Crystal	Space group	Functional	Phonon-limited resistivity at 300 K [μΩ cm]
tetragonal Sr₂HfPd₇P₃	I-4m2, No. 119	ML-DFT (r2SCAN)	40.0
orthorhombic NbV₂C	Cmcm, No. 63	ML-DFT (r2SCAN)	15.3
monoclinic Y₆NbAl₄C₅	Pm, No. 6	ML-DFT (r2SCAN)	67
Hf2Ga3	C2/m	ML-DFT (r2SCAN)	29.7
Ti40Si24B7Ir	I4/mmm	ML-DFT (r2SCAN)	109
cubic Mg₉In₇Mo₄N₉	Pm-3m, No. 221	ML-DFT (r2SCAN)	43.0
tetragonal SrZr₂Si₃AgSn₆	P-42m, No. 111	ML-DFT (r2SCAN)	36.4
trigonal Re₂Mo₄C₃	P3m1, No. 156	ML-DFT (r2SCAN)	24.3